Machine-learning estimates, not calculations

monoclinic HfO2 (space group P21/c), B on Hf's site next to interstitial vanadium (V, which isn't a vacancy)
functional: ML-HSE
E_bind (positive means attraction) for B_{Hf}′ + vanadium_{i}^{×} -> (B_{Hf}-vanadium_{i})′: 1.72 eV

wurtzite GaN (space group P63mc), interstitial Cr next to interstitial Ni
functional: surrogate HSE06
binding energy of the neutral pair: 0.65 eV

alpha-quartz SiO2, Hf_Si-I_O pair
functional: ML-HSE06
binding energy (positive if they attract) (Hf_Si(0) + I_O(+1) → Hf_Si–I_O(+1)): 0.62 eV

β-Ga2O3, copper on the gallium site paired with molybdenum on the gallium site
functional: ML-estimated HSE06
neutral binding energy: 2.47 eV

wurtzite AlN (space group P63mc), first-neighbour pair formed by Ga on the N sublattice and Re occupying one Al site
functional: ML-estimated HSE06
charge-conserving binding energy for Ga_N(+1) + Re_Al(+1) → Ga_N–Re_Al(+2): 1.74 eV

zinc-blende SiC, interstitial manganese paired with interstitial vanadium
functional: estimated HSE06
binding energy for (Mn_i-vanadium_i)²⁺ formed from Mn_i⁺ + vanadium_i⁺ (energy released on pairing): 0.94 eV

cubic AlAs, nearest-neighbour pair of Cl at a site normally held by As and a single Li interstitial
functional: ML-estimated HSE06
binding energy for all-neutral constituents: 0.36 eV

HfZrO4 (space group Pc), sodium at a hafnium site paired with a rhenium atom occupying a hafnium site, an ordered alloy
functional: ML-predicted HSE06
binding energy (positive if they attract) (Na_Hf(-3) + Re_Hf(0) → Na_Hf–Re_Hf(-3)): 0.15 eV

monoclinic ZrO2, Fe_Zr-Sr_Zr complex
functional: surrogate HSE06
association energy for Fe_Zr(0) + Sr_Zr(0) → Fe_Zr–Sr_Zr(0): 0.94 eV

zircon (ZrSiO4), Mg substituting for Si beside a Ga_O substitution
functional: ML-HSE06
complex binding energy, Ga_O(+1) + Mg_Si(-2) → Ga_O–Mg_Si(-1): 1.71 eV

wurtzite ZnO (space group P63mc), Cd at a site normally held by Zn next to a vacancy left by a missing Zn atom
functional: estimated HSE06
fixed-charge binding energy for Cd_Zn(+1) + v_Zn(+1) → Cd_Zn–v_Zn(+2): 0.28 eV

orthorhombic Si2N2O, Ag on Si's site next to Mn on Si's site
functional: ML-HSE06
binding energy evaluated at the conduction band's bottom: -2.32 eV

zinc-blende SiGe, Re replacing a Ge atom beside P replacing a Ge atom, an ordered alloy
functional: estimated HSE06
charge-neutral pair binding energy: 0.3 eV

zinc-blende GaAs, Al_Ga-Zn_Ga complex
functional: ML-estimated HSE06
binding energy for Al_Ga(0) + Zn_Ga(-1) → Al_Ga–Zn_Ga(-1): 0 eV

InGaZnO4 (space group P2/m), substitutional Ga on the Zn sublattice paired with Te in place of one O atom, an ordered alloy
functional: estimated HSE06
Fermi-level-dependent binding energy at the conduction band's bottom: 0.16 eV

germanium, S_Ge-Fe_i complex
functional: surrogate HSE06
neutral-state association energy: 0.87 eV